Machine-learning estimates, not calculations

We ran ML-estimated r2SCAN+rVV10 on P4/ncc Sr3SiO5(101) on P4/nmm BaHI(001) and found that its work of separation per unit area is 0.55 J m-2.
When a cubic TiW(110) [bcc (110)]/cubic LuMg(110) junction is calculated with ML-estimated r2SCAN+rVV10, the work of separation per unit area is 3.15 J m-2.